# Machine-learning estimates

Within ML-r2SCAN+U, Ga₃CrSbCI₁₁ [P1̄] is found to have a hole mass of 4.6 m_e.

Sb incorporated on the Ge sublattice in BeGeAs₂ [I4̄2d] (growth conditions most conducive to defect formation) was studied in ML-r2SCAN with HSE06 band edges (remark: further charges may be stable), where its formation energy with Fermi level in mid gap equals 0.96 eV.

CrAgCs₂Se₄ [C2/c] was studied in ML-r2SCAN+rVV10, where its hole mass equals 2.80 m_e.

TaRb₂KSe₄ [I4mm] was studied in ML-r2SCAN+rVV10, where its formation energy equals -1.29 eV/atom.

Ti₄Sr₃BaO₁₀ [P4/mmm] was studied in ML-r2SCAN, quasi-harmonic to first order, where its mean linear thermal expansion at 300 K by r2SCAN equals 10.1 10⁻⁶/K.

Within ML-r2SCAN meta-GGA, the (010) surface of RbCsSe₃ [Cmc2₁] is found to have a surface energy of 0.18 J/m2.

Pd₂TaP [Cmcm] was studied in ML-r2SCAN meta-GGA, where its plasma frequency equals 3.32 eV.

Within ML-r2SCAN+rVV10 with HSE06 band edges, Pbca ZnSb(001) on Cmc21 Zn2PN3(100) is found to have a valence offset (film less substrate) of 1.85 eV.